A fitted model's guesses for known or invented materials (not first-principles results)

We ran ML-HSE on the (0001) surface of calcium strontium oxide CaSr2O3 (#164) (from the bulk band edges) and found that its ionization potential (IP) is 4.04 eV.
We ran ML-DD-RSH-CAM on antisite vanadium on the Rh sublattice in rhodium vanadium oxide RhV3O9 (#11) (remark: further charges may be stable) and found that its trap level E_t − E_v (+/0) is 1.31 eV.
When the Mg-Ir-In compound MgIr2In (#225) is calculated with ML-r²SCAN, the Drude plasma energy ħΩ_p is 6.84 eV.
We ran ML-r²SCAN+rVV10 on a-BaO–Y2O3–ZrO2 (59 mol% BaO, 15.6 mol% Y2O3, 25.4 mol% ZrO2) (remark: a learned potential made the glass) and found that its elastic modulus is 61 GPa.
We ran an ML model of a learned potential on amorphous La45Sb26Sc17Ta12 oxide and found that its density is 5.63 g/cm3.
When amorphous Hf57Zr32Si11 oxide is calculated with ML-r²SCAN (remark: a learned potential made the glass), the DC dielectric constant is 18.5.
We ran ML-r²SCAN+rVV10 with HSE06 band edges on 1L-phosphorene/VSe2 (remark: this method failed a lab check) and found that its barrier height Φ_Bn is 1.17 eV.
When the barium nickel zirconium oxide BaNi2Zr2O7 (#139) is calculated with ML-r²SCAN, the rigidity modulus is 93 GPa.
We ran ML-r²SCAN, quasi-harmonic to first order on Na4AlIn3Sb16 (C2/c) and found that its r²SCAN orientation-averaged coefficient of linear thermal expansion at 300 K is 17.1 ppm/K.
When NaSbSe2 (#7) is calculated with ML-r²SCAN+rVV10, the hole eff. mass is 0.59 mₑ.
When a Li2S(110) [Fm-3m]/IrP3(110) [Im-3] stack, fit 2 is calculated with ML-r²SCAN+rVV10 with HSE06 band edges, the valence band offset E_v(film) − E_v(substrate) is -2.99 eV.
We ran ML-r²SCAN+U on Cr5Cd2Ga3Os2O20 (#2) and found that its formation energy from the elements is -1.87 eV per atom.
We ran ML-r²SCAN on the (103) surface of titanium molybdenum ruthenium telluride TiMoRuTe (#129) and found that its work function Φ is 4.06 eV.
When the Li_O defect in strontium tellurate (#60) (growth conditions giving the lowest defect formation energy) is calculated with ML-r²SCAN with HSE06 band edges (remark: further charges may be stable), the E_form (E_F at midgap) is 1.24 eV.
When barium metaniobate (#60) (T = 300 K) is calculated with ML-r²SCAN, the κ_L (isotopically pure) is 2.43 W/mK.
When a KLuS2(10-14) [R-3m]/AlPO4(10-10) [P3121] stack is calculated with ML-r²SCAN+rVV10 with HSE06 band edges, the valence band offset E_v(film) − E_v(substrate) is 4.61 eV.